Estimated by a model fitted to DFT

R-3m BaNiF<sub>6</sub> (11-20) with a C2/c Y<sub>2</sub>SiO<sub>5</sub> (10-1) overlayer | ML-r2SCAN+rVV10 | work of separation 0.98 J/m²
R-3m CaCN<sub>2</sub> (01-12) with a Fm-3m YH<sub>2</sub> (110) overlayer | ML-r2SCAN+rVV10 (remark: this method failed a lab check: work of separation) | work of separation 1.43 J/m²
Pm-3m TaIr3(110) on Fm-3m Ca(100) | ML-r2SCAN+rVV10 | work of separation 3.14 J/m²
V(110) on N-ended TaN(10−12) (tungsten carbide structure) | ML-r2SCAN+rVV10 (remark: this method has passed no lab check, and failed one on pairs that react) | work of separation 4.43 J/m²
Au (001) on top of Sr-terminated SrSnO<sub>3</sub> (010) | ML-r2SCAN+rVV10 (remark: this method failed a lab check: a work of adhesion's change between two substrates) | work of separation 0.96 J/m²
Fm-3m ZrO2(110) on R-3c NdAlO3(10-14) | ML-r2SCAN+rVV10 | work of separation 2.15 J/m²
Pm-3m HoHg (111) with a P-3m1 Ti<sub>2</sub>O (0001) overlayer | ML-r2SCAN+rVV10 | work of separation 3.13 J/m²
P6<sub>3</sub>/mmc Sc<sub>2</sub>O<sub>2</sub>S (0001) with a R-3m LiRhO<sub>2</sub> (0001) overlayer | ML-r2SCAN+rVV10 | work of separation 0.78 J/m²
P6<sub>3</sub>/mmc AuSn (0001) with a Fd-3m LuIr<sub>2</sub> (111) overlayer | ML-r2SCAN+rVV10 | work of separation 3.08 J/m²
I-42m Cu<sub>2</sub>CdSnTe<sub>4</sub> (001) with a P4<sub>2</sub>/nmc HgI<sub>2</sub> (001) overlayer | ML-r2SCAN+rVV10 | work of separation 0.29 J/m²
Fm-3m TaC (100) with a Fm-3m Ag (110) overlayer | ML-r2SCAN+rVV10 | work of separation 1.58 J/m²
C2/m BiSe<sub>2</sub> (100) with a Pm-3m YPt<sub>3</sub> (110) overlayer | ML-r2SCAN+rVV10 (remark: this method failed a lab check: work of separation) | work of separation 2.61 J/m²
I-4 Ni<sub>3</sub>P (101) with a P6/mmm HfB<sub>2</sub> (10-11) overlayer | ML-r2SCAN+rVV10 | work of separation 4.02 J/m²
I-42d CuGaS<sub>2</sub> (110) with an Im-3m Fe (100) overlayer | ML-r2SCAN+rVV10 (remark: this method failed a lab check: work of separation) | work of separation 1.91 J/m²
C2/m NbSb<sub>2</sub> (10-1) with a Pm-3m Pd<sub>3</sub>Sn (111) overlayer | ML-r2SCAN+rVV10 | work of separation 1.69 J/m²
P-6m2 WC (10-10) with a R-3m HgIn (01-12) overlayer | ML-r2SCAN+rVV10 | work of separation 1.69 J/m²